A fitted model's guesses for materials that may not exist

Calculations on the (010) surface of Rb₂NaCo(GeN)₆ in P2₁/c with ML-r²SCAN yield a direction-averaged surface stress (tensile positive) of -0.03 N/m.